Machine-learning estimates, not calculations

Compound, Symmetry, Case, Method, Remark, Result
ZnO, P63mc, "Co migration by the interstitial mechanism, wurtzite, charge 0", ML-estimated HSE06, -, migration barrier 0.5 eV
hcp Co, #194, Co-vacancy-assisted migration of Co-site B, ML-estimated r²SCAN, -, migration barrier 0.76 eV
ZB GaAs, -, In–Si defect pair (InGa–SiGa), surrogate HSE06, -, complex binding energy for neutral defects (energy released on pairing) 0.02 eV
ceria (CeO₂), #225, Cl–F defect pair (Clᵢ–Fᵢ), estimated HSE06, shallow levels aren't counted, (−1/−2) charge transition level above the VBM 2.9 eV
h-BN, -, Hf–Sr defect pair (HfB–SrB), estimated HSE06, -, complex binding energy for (Hf_{B}-Sr_{B})⁺² from Hf_{B}⁺¹ + Sr_{B}⁺¹ (energy released on pairing) 0.82 eV
monoclinic HfO₂, #14, Mg-on-Hf substitution neighboring the vanadium interstitial, estimated HSE06, shallow levels aren't counted, (+3/+1) charge transition level below the CBM 5.21 eV
4H-SiC, -, In–S defect pair (InSi–SSi), ML-predicted HSE06, -, complex binding energy for (In_{Si}-S_{Si})⁻¹ from In_{Si}⁻¹ + S_{Si}⁰ (energy released on pairing) 0.31 eV
alpha-Al₂O₃, -, C–O defect pair (C_{O}–Oᵢ), ML-predicted HSE06, -, complex binding energy for E_F = E_v + E_g/2 (energy released on pairing) 3 eV
diamond (C), -, F–H defect pair (Fᵢ–Hᵢ), surrogate HSE06, shallow levels aren't counted, (−1/−2) charge transition level above the VBM 5.04 eV
monoclinic Ga₂O₃, -, Ca–Cr defect pair (Ca_{Ga}–Crᵢ), ML-estimated HSE06, -, "complex binding energy for n-type limit, E_F = E_c (energy released on pairing) 0.32 eV"
wurtzite BeO, #186, "As interstitial migration, 1- charge state", surrogate r²SCAN, -, migration barrier 1.23 eV
w-AlN, -, Ag–Fe defect pair (AgAl–FeAl), estimated HSE06, -, complex binding energy for neutral defects (energy released on pairing) 0.37 eV
wurtzite GaN, #186, Mn–Zn defect pair (MnGa–ZnGa), surrogate HSE06, shallow levels aren't counted, (0/−1) charge transition level above the VBM 1.33 eV
MgO, Fm-3m, S on O's site next to a vacancy of Mg, ML-estimated HSE06, -, complex binding energy for (S_{O}-V_{Mg})⁺² from S_{O}⁺² + V_{Mg}⁰ (energy released on pairing) 5.24 eV
cubic Y₂O₃, #206, Mo–Si defect pair (MoY–SiY), surrogate HSE06, shallow levels aren't counted, (+2/+1) charge transition level above the VBM 3.88 eV
m-ZrO₂, -, Mn–O defect pair (Mn_{Zr}–Oᵢ), ML-predicted HSE06, shallow levels aren't counted, (−3/−4) charge transition level above the VBM 3.39 eV
ZnGaInO₄, #10, "Li–Mg defect pair (LiIn–MgGa), ordered mixed crystal", ML-HSE06, shallow levels aren't counted, (−1/−2) charge transition level above the VBM 1.06 eV
hexagonal GeO₂, -, vacancy–Na defect pair (V_{O}–Naᵢ), surrogate HSE06, -, complex binding energy for (V_{O}-Naᵢ)⁻¹ from V_{O}⁰ + Naᵢ⁻¹ (energy released on pairing) 0.62 eV
zinc-blende BAs, #216, "Sb interstitial migration, 1- charge state", surrogate r²SCAN, -, migration barrier 1.64 eV
rutile TiO₂, #136, "F interstitial migration, 1- charge state", estimated r²SCAN, -, migration barrier 0.62 eV
zinc-blende InP, -, Sn–Te defect pair (SnIn–TeP), ML-HSE06, -, complex binding energy for (Sn_{In}-Te_{P})⁰ from Sn_{In}⁺¹ + Te_{P}⁺¹ + 2 e⁻ (energy released on pairing) -0.42 eV
zinc-blende GaSb, #216, Ga–F defect pair (Ga_{Sb}–Fᵢ), ML-predicted HSE06, -, complex binding energy for neutral defects (energy released on pairing) 0.99 eV
molybdenite (MoS₂), #194, F–Ni defect pair (FS–NiMo), ML-estimated HSE06, shallow levels aren't counted, (0/−1) charge transition level below the CBM 0.98 eV
rhombohedral AlLaO₃, #167, W–vacancy defect pair (WLa–VO), ML-HSE06, -, complex binding energy for (W_{La}-V_{O})⁻¹ from W_{La}⁻¹ + V_{O}⁰ (energy released on pairing) 0.82 eV